Approximate values: calculated results with some random noise added.

Entry for migration of the Mn interstitial in AlLaO3 (R-3c, No. 167, rhombohedral, charge state 0, unpaired electrons: 1): approximate DFT (r2SCAN) upper-bound estimate of the three-dimensional migration energy barrier = 1.78 eV.
The approximate DFT (r2SCAN) upper-bound estimate of the three-dimensional migration energy barrier for vacancy-assisted diffusion of substitutional Be on La sites in La2O3 (P-3m1, No. 164, hexagonal, charge state -4) (remark: The guest and the vacancy have formal charges of one sign, so they may repel, and be kept together only by the definition) is 1.7 eV.
Modelling migration of the Co interstitial in ordered Hf0.5Zr0.5O2 (Pc, No. 7, ordered ferroelectric, charge state 0, unpaired electrons: 1) with approximate DFT (r2SCAN), one finds that the (0 1 0) in-plane migration barrier (upper bound) is about 1.99 eV.
At the approximate DFT (r2SCAN) level, the upper-bound estimate of the three-dimensional migration energy barrier for migration of the Cl interstitial in ZrO2 (P4_2/nmc, No. 137, tetragonal, charge state +1) (remark: r2SCAN's barrier changed by -1.27 eV from the smaller supercell to the larger, so it may not be converged in the cell's size; With this defect the whole of the smaller supercell can distort from the tetragonal structure, and fall in r2SCAN by 1.2 eV) is 2.12 eV.
This section concerns migration of the P interstitial in Ga2O3 (C2/m, No. 12, β-phase, charge state +5) (remark: In r2SCAN a form with the displaced host atom further from the guest, or the host further rearranged, lies up to 0.2 eV below the lowest compact form), whose upper-bound estimate of the three-dimensional migration energy barrier in approximate DFT (r2SCAN) is about 3.5 eV.
The approximate DFT (r2SCAN) result for the upper-bound estimate of the three-dimensional migration energy barrier of vacancy-assisted diffusion of substitutional Al on Zn sites in ZnO (charge state -1) is about 2.5 eV.
The approximate DFT (r2SCAN) functional places the upper-bound estimate of the three-dimensional migration energy barrier for migration of the F interstitial in ZrSiO4 (I4_1/amd, No. 141, zircon-type, charge state +1) (remark: At the highest saddle the closed shell isn't the lowest electronic state) at about 2.27 eV.
